Sc2W3O12 (space group Pbcn), Cl on O's site, in the growth that favours it most by ML-r²SCAN with HSE06 band edges (remark: further charges may be stable) → formation energy with Fermi level at valence band top (charge -1) 7.24 eV
SrCa$_{5}$O$_{6}$ (space group C2/m, #12), Va$_{Sr}$ defect, under the most favorable growth conditions for the defect by ML-r²SCAN with HSE06 band edges (remark: further charges may be stable) → formation energy with Fermi level at valence band top (charge -1) 4.23 eV
ordered ZnTe$_{0.5}$S$_{0.5}$ (space group I$\bar{4}$2d, #122), N$_{Te}$ defect, under the most favorable growth conditions for the defect by ML-r²SCAN+rVV10 with HSE06 band edges (remark: further charges may be stable) → formation energy with Fermi level at valence band top (charge -1) 2.89 eV
Zn4SrSi2N6 (space group Fddd), Sr vacancy, in the growth that favours it most by ML-r²SCAN with HSE06 band edges (remark: further charges may be stable) → formation energy with Fermi level at valence band top (charge -1) 4.88 eV
Cu$_{2}$InAlTe$_{4}$ (space group I$\bar{4}$, #82), Au$_{Cu}$ defect, under the most favorable growth conditions for the defect by ML-r²SCAN+rVV10 with HSE06 band edges (remark: further charges may be stable) → formation energy with Fermi level at valence band top (charge -1) 1.73 eV
Y$_{2}$GeTe$_{4}$ (space group R$\bar{3}$m, #166), Mg$_{Y}$ defect, under the most favorable growth conditions for the defect by ML-r²SCAN+rVV10 with HSE06 band edges (remark: further charges may be stable) → formation energy with Fermi level at valence band top (charge -1) 0.73 eV
BaSnN$_{2}$ (space group Pbca, #61), Sn$_{i}$ defect, under the most favorable growth conditions for the defect by ML-r²SCAN with HSE06 band edges (remark: further charges may be stable) → formation energy with Fermi level at valence band top (charge -1) 7.13 eV
Cd$_{3}$BeS$_{4}$ (space group I$\bar{4}$2m, #121), S$_{i}$ defect, under the most favorable growth conditions for the defect by ML-r²SCAN with HSE06 band edges (remark: further charges may be stable) → formation energy with Fermi level at valence band top (charge -1) 4.49 eV
Bi4Ta2O11 (space group P-1), Sn on Bi's site, in the growth that favours it most by ML-r²SCAN with HSE06 band edges (remark: further charges may be stable) → formation energy with Fermi level at valence band top (charge -1) 3.54 eV
HfO2 (space group Pbca), Al on Hf's site, in the growth that favours it most by ML-r²SCAN with HSE06 band edges (remark: further charges may be stable) → formation energy with Fermi level at valence band top (charge -1) 4.18 eV
Li$_{4}$WO$_{5}$ (space group P$\bar{1}$, #2), Nb$_{W}$ defect, under the most favorable growth conditions for the defect by ML-r²SCAN with HSE06 band edges (remark: further charges may be stable) → formation energy with Fermi level at valence band top (charge -1) 2.98 eV
chalcopyrite silver aluminium telluride, Al$_{Te}$ defect, under the most favorable growth conditions for the defect by ML-r²SCAN with HSE06 band edges (remark: further charges may be stable) → formation energy with Fermi level at valence band top (charge -1) 4.14 eV
ordered Hg$_{0.25}$Zn$_{0.75}$Se (space group Pmn2$_{1}$, #31), Li$_{Hg}$ defect, under the most favorable growth conditions for the defect by ML-r²SCAN+rVV10 with HSE06 band edges (remark: further charges may be stable) → formation energy with Fermi level at valence band top (charge -1) 0.83 eV
SrLaGa$_{3}$O$_{7}$ (space group Cmm2, #35), Va$_{Ga}$ defect, under the most favorable growth conditions for the defect by ML-r²SCAN with HSE06 band edges (remark: further charges may be stable) → formation energy with Fermi level at valence band top (charge -1) 6.49 eV
CsSnO$_{3}$ (space group F$\bar{4}$3m, #216), Cl$_{O}$ defect, under the most favorable growth conditions for the defect by ML-r²SCAN+rVV10 with HSE06 band edges (remark: further charges may be stable) → formation energy with Fermi level at valence band top (charge -1) 4.37 eV
Ag$_{2}$CdSiSe$_{3}$S (space group Cm, #8), Mg$_{Cd}$ defect, under the most favorable growth conditions for the defect by ML-r²SCAN+rVV10 with HSE06 band edges (remark: further charges may be stable) → formation energy with Fermi level at valence band top (charge -1) 2.32 eV
GaIn3As4 (space group P-43m), As on Ga's site, in the growth that favours it most by ML-r²SCAN with HSE06 band edges (remark: further charges may be stable) → formation energy with Fermi level at valence band top (charge -1) 2.85 eV
K$_{2}$AuP (space group Cmcm, #63), Mn$_{Au}$ defect, under the most favorable growth conditions for the defect by ML-r²SCAN+rVV10 with HSE06 band edges (remark: further charges may be stable) → formation energy with Fermi level at valence band top (charge -1) 2.48 eV
Mg$_{3}$TeSe$_{2}$ (space group Cc, #9), As$_{Se}$ defect, under the most favorable growth conditions for the defect by ML-r²SCAN+rVV10 with HSE06 band edges (remark: further charges may be stable) → formation energy with Fermi level at valence band top (charge -1) 2.47 eV
Ag$_{2}$ZnSiTe$_{4}$ (space group I$\bar{4}$, #82), Li$_{Zn}$ defect, under the most favorable growth conditions for the defect by ML-r²SCAN+rVV10 with HSE06 band edges (remark: further charges may be stable) → formation energy with Fermi level at valence band top (charge -1) 0.59 eV
LaBiSe$_{3}$ (space group P2$_{1}$/m, #11), Se$_{Bi}$ defect, under the most favorable growth conditions for the defect by ML-r²SCAN+rVV10 with HSE06 band edges (remark: further charges may be stable) → formation energy with Fermi level at valence band top (charge -1) 2.17 eV
Sr$_{2}$PbS$_{4}$ (space group Ama2, #40), Pm$_{Sr}$ defect, under the most favorable growth conditions for the defect by ML-r²SCAN+rVV10 with HSE06 band edges (remark: further charges may be stable) → formation energy with Fermi level at valence band top (charge -1) 3.37 eV
Mg3MoN4 (space group Pmn21), interstitial Mo, in the growth that favours it most by ML-r²SCAN with HSE06 band edges (remark: further charges may be stable) → formation energy with Fermi level at valence band top (charge -1) 11.36 eV
high-barium disilicate, Cr$_{Si}$ defect, under the most favorable growth conditions for the defect by ML-r²SCAN with HSE06 band edges (remark: further charges may be stable) → formation energy with Fermi level at valence band top (charge -1) 5.69 eV
InSiS3 (space group R-3), Se on S's site, in the growth that favours it most by ML-r²SCAN with HSE06 band edges (remark: further charges may be stable) → formation energy with Fermi level at valence band top (charge -1) 3.06 eV
Ca$_{3}$(PO$_{4}$)$_{2}$ (TCP) (space group C2/c, #15), Va$_{Ca}$ defect, under the most favorable growth conditions for the defect by ML-r²SCAN with HSE06 band edges (remark: further charges may be stable) → formation energy with Fermi level at valence band top (charge -1) 4.36 eV
Ga$_{3}$O$_{3}$(PO$_{4}$) (space group R3m, #160), Ni$_{i}$ defect, under the most favorable growth conditions for the defect by ML-r²SCAN with HSE06 band edges (remark: further charges may be stable) → formation energy with Fermi level at valence band top (charge -1) 8.04 eV
ordered InAs$_{0.5}$P$_{0.5}$ (space group I$\bar{4}$2d, #122), Bi$_{P}$ defect, under the most favorable growth conditions for the defect by ML-r²SCAN+rVV10 with HSE06 band edges (remark: further charges may be stable) → formation energy with Fermi level at valence band top (charge -1) 2.25 eV
AuAlTe$_{2}$ (space group Ibam, #72), Sb$_{Te}$ defect, under the most favorable growth conditions for the defect by ML-r²SCAN+rVV10 with HSE06 band edges (remark: further charges may be stable) → formation energy with Fermi level at valence band top (charge -1) 1.91 eV
K2SiS3 (space group P-1), Si on S's site, in the growth that favours it most by ML-r²SCAN+rVV10 with HSE06 band edges (remark: further charges may be stable) → formation energy with Fermi level at valence band top (charge -1) 5.08 eV
Nb$_{2}$NiRuSn$_{2}$ (space group I$\bar{4}$2d, #122), Co$_{Sn}$ defect, under the most favorable growth conditions for the defect by ML-r²SCAN with HSE06 band edges (remark: further charges may be stable) → formation energy with Fermi level at valence band top (charge -1) 3.35 eV
Ba$_{2}$YSbO$_{6}$ (space group P2$_{1}$, #4), Va$_{Ba}$ defect, under the most favorable growth conditions for the defect by ML-r²SCAN with HSE06 band edges (remark: further charges may be stable) → formation energy with Fermi level at valence band top (charge -1) 4.49 eV